Estimated by a model fitted to DFT

Compound, System, Theory, Remark, Transition level above valence band (0/-1) [eV]
θ-Al2O3, Fe on the Al sublattice as a nearest neighbour of one Zn atom in place of a host Al atom, surrogate HSE06, shallow levels aren't counted, 1.44